* PbTiO3/Sr0.5Pb0.5Sn0.75Ge0.25O3 heterojunction, strained to YGa0.75Lu0.25O3 (001): an ML model of a dielectric-dependent hybrid with spin–orbit coupling (remark: this method failed a lab check) hole barrier from the first layer into the second 0.6 eV
* Ca0.5Sr0.5SnO3/PbTiO3 heterojunction, strained to SrSnO3 (001): an ML model of a dielectric-dependent hybrid with spin–orbit coupling (remark: this method failed a lab check) hole barrier from the first layer into the second -1.8 eV
* Y0.5Bi0.5InO3/LaAlO3 on NdGaO3(001): an ML model of a dielectric-dependent hybrid with spin–orbit coupling (remark: this method failed a lab check) hole barrier from the first layer into the second 1.0 eV
* Ba0.5Ca0.5HfO3/BiAl0.5Sc0.5O3 on BaHf0.75Ti0.25O3(001): an ML model of a dielectric-dependent hybrid with spin–orbit coupling (remark: this method failed a lab check) hole barrier from the first layer into the second -1.1 eV
* Sr0.5Ba0.5HfO3/KSb0.5Nb0.5O3 heterojunction, strained to SrSnO3 (001): an ML model of a dielectric-dependent hybrid with spin–orbit coupling (remark: this method failed a lab check) hole barrier from the first layer into the second -0.1 eV
* SrTiO3/Sr0.5Ba0.5TiO3 heterojunction, strained to GdScO3 (001): an ML model of a dielectric-dependent hybrid with spin–orbit coupling (remark: this method failed a lab check) hole barrier from the first layer into the second 0.0 eV
* β-Ga1.25Al0.75O3/β-In0.5Al0.5GaO3 heterojunction, strained to β-AlIn0.25Ga0.75O3 (010): an ML model of a dielectric-dependent hybrid with spin–orbit coupling (remark: this method failed a lab check) hole barrier from the first layer into the second -0.2 eV
* AgNbO3/KSbO3 heterojunction, strained to K0.5Ag0.5Ta0.75Sb0.25O3 (001): an ML model of a dielectric-dependent hybrid with spin–orbit coupling (remark: this method failed a lab check) hole barrier from the first layer into the second 1.0 eV
* BaZrO3/Bi0.5La0.5LuO3 heterojunction, strained to LaSc0.25In0.75O3 (001): an ML model of a dielectric-dependent hybrid with spin–orbit coupling (remark: this method failed a lab check) hole barrier from the first layer into the second -1.3 eV
* BaZr0.75Ti0.25O3/LaYO3 on LaInO3(001): an ML model of a dielectric-dependent hybrid with spin–orbit coupling (remark: this method failed a lab check) hole barrier from the first layer into the second -0.1 eV
* KNb0.25Ta0.75O3/SrHf0.25Zr0.75O3 heterojunction, strained to Ba0.5Sr0.5ZrO3 (001): an ML model of a dielectric-dependent hybrid with spin–orbit coupling (remark: this method failed a lab check) hole barrier from the first layer into the second 0.6 eV
* LaLuO3/KNbO3 heterojunction, strained to Sr0.5Ca0.5ZrO3 (001): an ML model of a dielectric-dependent hybrid with spin–orbit coupling (remark: this method failed a lab check) hole barrier from the first layer into the second 0.1 eV
* Ca0.5Ba0.5HfO3/Pb0.5Ba0.5TiO3 heterojunction, strained to LaInO3 (001): an ML model of a dielectric-dependent hybrid with spin–orbit coupling (remark: this method failed a lab check) hole barrier from the first layer into the second -1.2 eV
* KTaO3/LaScO3 heterojunction, strained to PbZr0.25Ge0.75O3 (001): an ML model of a dielectric-dependent hybrid with spin–orbit coupling (remark: this method failed a lab check) hole barrier from the first layer into the second -0.3 eV
* Ag0.5K0.5TaO3/BaTi0.75Sn0.25O3 heterojunction, strained to La0.5Y0.5ScO3 (001): an ML model of a dielectric-dependent hybrid with spin–orbit coupling (remark: this method failed a lab check) hole barrier from the first layer into the second 0.2 eV
* Na0.5K0.5TaO3/PbHf0.5Zr0.5O3 heterojunction, strained to KNbO3 (001): an ML model of a dielectric-dependent hybrid with spin–orbit coupling (remark: this method failed a lab check) hole barrier from the first layer into the second -0.9 eV